ML-r2SCAN gives AuAlB (space group Fddd) a Debye temperature θ_D of 317 K.
ML-r2SCAN predicts that LaPt2GaSi (space group I4mm) has a Debye temperature θ_D of 230 K.
ML-r2SCAN gives Mn2Co3Ga (space group R-3m) a Debye temperature θ_D of 441 K.
ML-r2SCAN+rVV10 gives NiSi2Sb (space group P4/nmm) a Debye temperature θ_D of 317 K.
ML-r2SCAN gives Ti2CuSi2 (space group P4/mbm) a Debye temperature θ_D of 604 K.
ML-r2SCAN gives Ca8Ir2Mg (space group Cm) a Debye temperature θ_D of 198 K.
ML-r2SCAN gives Sr3Zr5Ge2PdPt4 (space group Pm) a Debye temperature θ_D of 250 K.
ML-r2SCAN+rVV10 predicts that Ge9B14Te2 (space group P21) has a Debye temperature θ_D of 571 K.
ML-r2SCAN gives Sr4Ta3Ga2Ge3Pd8 (space group P4mm) a Debye temperature θ_D of 250 K.
ML-r2SCAN predicts that KMgInF6 (space group P-31c) has a Debye temperature θ_D of 301 K.
ML-r2SCAN gives HoTi6ZnRu2 (space group P4/mmm) a Debye temperature θ_D of 386 K.
ML-r2SCAN+rVV10 predicts that GaTaO4 (gallium tantalate) (space group I-4) has a Debye temperature θ_D of 189 K.
ML-r2SCAN gives Sc4RhPd3 (space group I4/mmm) a Debye temperature θ_D of 305 K.
ML-r2SCAN predicts that MoMnGa8 (space group Pbca) has a Debye temperature θ_D of 380 K.
ML-r2SCAN+rVV10 predicts that GaRh4Se8 (space group R-3m) has a Debye temperature θ_D of 234 K.
ML-r2SCAN gives BiMg11In (space group C2/m) a Debye temperature θ_D of 301 K.